| Compound | Method | Remark | Predicted Tauc gap energy ET [eV] |
|---|---|---|---|
| a-Ge–Te–Se–S (42 at.% Ge, 28 at.% Te, 8 at.% Se and 22 at.% S) | ML-r2SCAN with HSE06's shift | a learned potential made the glass; this method failed a lab check | 0.7 |
| amorphous Si23Ge6S71 | ML-r2SCAN with HSE06's shift | a learned potential made the glass; this method failed a lab check | 2.8 |
| a-TiAlNbSiOx (Ti:Al:Nb:Si = 42:24:18:16) | ML-r2SCAN with HSE06's shift | a learned potential made the glass; this method failed a lab check | 4.2 |
| a-Si-Ge-Nb-Mg-O-N (cation ratio Si:Ge:Nb:Mg = 42:31:15:12, N/(N+O) = 0.5) | ML-r2SCAN with HSE06's shift | a learned potential made the glass; this method failed a lab check | 3.4 |
| amorphous P52Te48 | ML-r2SCAN with HSE06's shift | a learned potential made the glass; this method failed a lab check | 0.6 |
| amorphous S73B15P12 oxide | ML-r2SCAN with HSE06's shift | a learned potential made the glass; this method failed a lab check | 6.6 |
| amorphous In81Zr12W7 oxide | ML-r2SCAN with HSE06's shift | a learned potential made the glass; this method failed a lab check | 2.9 |
| a-Si–Sb–Se (33 at.% Si, 33 at.% Sb and 34 at.% Se) | ML-r2SCAN with HSE06's shift | a learned potential made the glass; this method failed a lab check | 0.9 |